# Predictions of a model fitted to DFT (not calculations)

Compound & Space group & Method & Result \\
\hline
NaAg2SbS4 & P-4m2 & ML-r2SCAN with spin–orbit coupling & valence spin splitting 0.11 meV \\
PtIr3Al4 & P4/mmm & ML-DFT (r2SCAN) & reflectance (650 nm) 52.8 % \\